Predictions of a model fitted to DFT for real and hypothetical materials

We ran ML-r2SCAN+rVV10 on a tricalcium tungstate (010)/CaMg₂Bi₂(0001) junction (remark: this method failed a lab check) and found that its work of interfacial separation is 1.09 J/m^2.
We ran ML-r2SCAN+rVV10 on a trigonal praseodymium(III) oxide (0001)/cubic zirconia(111) junction (remark: this method failed a lab check) and found that its work of interfacial separation is 2.18 J/m^2.